A fitted model's guesses

crystal	space group	case	method	remark	result
double perovskite Ca3WO6 (010) on a tetragonal ZnSnAs2 (110) substrate	-	-	ML-r²SCAN+rVV10 with HSE06 band edges	-	hole barrier from Ca3WO6 into ZnSnAs2 -3.39 eV
Zn3Ni2Lu2Ba3O11	#216	temperature: 300	ML-r²SCAN	-	directionally averaged lattice thermal conductivity κl at room temperature for a monoisotopic composition (Peierls–Boltzmann equation, r2SCAN) 2.54 W m-1 K-1
AcSr2NaS4	#10	-	ML-HSE	-	predicted Eg 3.21 eV
GaBa2GeN	#11	oxygen atom occupying a nitrogen lattice site	ML-r²SCAN+rVV10 with HSE06 band edges	further charges may be stable	ε(+/0) − Ev 0.35 eV
PbZrO3/BiScO3 on a (001) SrTiO3 substrate	-	-	an ML model of a dielectric-dependent hybrid + spin-orbit coupling	this method failed a lab check	hole barrier from PbZrO3 into BiScO3 0.04 eV
La24Cu7MnO48	C2/m	-	ML-r²SCAN+U	-	heat of formation -3.10 eV per atom
Pt2SnGe	P-6m2	-	ML-r²SCAN	-	heat of formation -0.49 eV per atom
1L-WSi2N4/IrTe2	-	-	ML-r²SCAN+rVV10 with HSE06 band edges	this method failed a lab check	Schottky barrier to the conduction band 1.99 eV
AuNi13Al3La5	#115	-	ML-r²SCAN	-	predicted Eg 0.00 eV
Ag6La2H	#225	(100) surface plane	ML-r²SCAN	-	WF 3.55 eV
Si5Sb15Te17Se39S24 glass	-	-	an ML model of a learned potential	-	specific mass 4.32 g/cm3
As37Sb6Se18S39 glass	-	-	an ML model of a learned potential	-	specific mass 3.60 g/cm3
ZrCu2O3	#2	(010) surface plane, from the bulk band edges	ML-r²SCAN	-	ionization energy 4.86 eV
Zn2BaSi2O7	#63	-	ML-r²SCAN	-	predicted Eg 4.00 eV
1L-α-In2Se3 (octahedral In down)/NiSi2 (111)	-	-	ML-r²SCAN+rVV10	-	ideal work of separation (unrelaxed) 0.80 J m⁻²
Mn3Mg10Pu5Si2	#123	-	ML-r²SCAN, quasi-harmonic to first order	-	direction-averaged linear expansion coefficient αL(300 K) computed with the r2SCAN functional 16.4 ppm/K
LiCa6W16TcO56	P1	-	ML-r²SCAN	-	bulk modulus 43.2 GPa
PtF4	#43	fluorine vacancy	ML-r²SCAN with HSE06 band edges	further charges may be stable	ε(0/-) − Ev 3.04 eV
Ir4Ca3Si4	#217	Ir_Si–Si_Ir double antisite, charge: 0	ML-r²SCAN	-	total energy change on exchanging the positions of two nearby atoms 2.90 eV
HfZr2O6	#150	-	ML-r²SCAN	-	shear modulus G 87 GPa
Si2N2O (110)–Al (001) interface	-	-	ML-r²SCAN+rVV10	this method failed a lab check	interfacial cleavage energy 1.60 J m⁻²
Bi2CaSrFr2	#26	-	ML-r²SCAN+rVV10	-	directionally averaged lattice thermal conductivity κl at room temperature for a monoisotopic composition (Peierls–Boltzmann equation, r2SCAN) 0.48 W m-1 K-1
R-3c GaF3(10-14) on Cmc21 Mg2PN3(100)	-	-	ML-r²SCAN+rVV10 with HSE06 band edges	-	hole barrier from GaF3 into Mg2PN3 -4.99 eV
In2SnO5	#63	(110) surface plane	ML-r²SCAN	-	ionization energy 6.74 eV